formula, space group, functional, electronic dielectric constant
InSb3S6, P21/m, ML-hybrid DFT (HSE06), 8.4
CrNaTe2, Fd-3m, ML-hybrid DFT (HSE06), 10.0